Estimates, from a fitted model

Table. ML-estimated energy gap [eV].
WS0.08Se1.92: 1.6
KAlSnS4: 2.9
Ge0.2Te0.26Cs0.74Se0.8: 1.9
Cd0.74Zn0.26Te (F-43m, #216): 1.6
CsNb3(BiS3)4: 1.1
SnAu2O3F2: 1.8
FN0.8O0.2: 4.4
GaAg5Se4: 1.0
Ti0.9Se0.1TlS2: 1.1
ScPrMo2Se7: 0.56
Ca0.98Sr0.02O: 6.9
Ba(AgO)2: 2.9
CoSnS2: 0.71
Cs2CuCl2Br2: 1.9
Tl0.88B0.12Br3: 2.1
Ge0.59Sn0.41O2: 4.1